ScB12 on InGaAs2(110) / ML-r2SCAN with HSE06 band edges (remark: this method failed a lab check) / electron barrier height -0.27 eV
tetragonal ordered Nd₂Te₀.₅Se₂.₅ in I4̄ / ML-r2SCAN+rVV10 / average electron effective mass 0.53 m0